Machine-learned estimates follow: all values approximate what the named method would give, and none is a calculation or measurement. Some random noise has been added.

The value we adopt for the ML-estimated HSE06 hybrid DFT binding energy E$_b$ for neutral pair from neutral constituents (positive = bound) of the Zn$_{\mathrm{Ge}}$-H$_{\mathrm{i}}$ complex in zinc-blende SiGe (alloy in an ordered configuration) is 2.1 eV.
This section concerns a defect pair of a B-for-Si substitution and an interstitial Al atom in zinc-blende SiGe (#216, an ordered alloy), whose pairing energy for neutral defects (positive if bound) in ML-estimated HSE06 hybrid DFT is 1.29 eV.
The predicted incremental interstitial binding energy for the dopant-decorated vacancy Si3V in diamond-cubic germanium (Fd-3m) after capturing Cl at an interstitial site (remark: all defects neutral), using ML-estimated HSE06 hybrid DFT, is 3.2 eV.
As for the scandium-lithium pair (Sc_i–Li_i) in diamond cubic Si (Fd-3m, no. 227), the binding energy (positive if they attract) (between neutral defects) with ML-estimated HSE06 hybrid DFT comes out at 0.83 eV.
For reference, the ML-estimated HSE06 hybrid DFT binding energy (positive if they attract) (between neutral defects) for Ga on Ge's site next to Re on Ge's site in diamond-cubic Ge (Fd-3m) is -0.09 eV.
In ML-estimated HSE06 hybrid DFT, the pairing energy for neutral defects (positive = bound) associated with the complex formed by a substitutional Mg impurity and the Cl interstitial in diamond-cubic germanium (Fd-3m, #227) is 1.3 eV.
The ML-estimated HSE06 hybrid DFT prediction for the binding energy (positive if they attract) (between neutral defects) of Cu_Si–Sb_Si in zinc-blende SiGe (long-range-ordered alloy) is 1.63 eV.
Going by ML-estimated HSE06 hybrid DFT, the interstitial-to-cluster binding energy for the complex formed when the S_i defect joins a vacancy decorated with three As on adjacent substitutional sites in diamond-cubic germanium (remark: all defects neutral) should be 1.5 eV.
For a single SbAs2V defect in Si (silicon), ML-estimated HSE06 hybrid DFT gives the total neutral-cluster binding energy as 5.3 eV.
The ML-estimated HSE06 hybrid DFT number for the total binding energy (fully separated minus clustered, neutral charge states throughout) of the vacancy-dopant cluster NBe2V in diamond-cubic Ge (Fd-3m) is about 2.9 eV.
System: a substitutional Mn impurity next to an interstitial Ru atom in Si; functional: ML-estimated HSE06 hybrid DFT; binding energy (positive if they attract) (between neutral defects): about 1.57 eV.
